Estimates from a network trained on simulations for possibly hypothetical materials (not simulated directly)

compound; space group; functional; interband ε2 (5 eV)
monoclinic Ba2ZrIn2Bi4; C2/m, no. 12; ML-r2SCAN+rVV10; 7.14
orthorhombic La4Ge2C; Cmce, no. 64; ML-r²SCAN; 7.78
tetragonal RuIr2Ga5; I4/mmm, no. 139; ML-r²SCAN; 11.3
tetragonal Sc3Cr3CoPd2Rh3; P4mm, no. 99; ML-r²SCAN; 10.3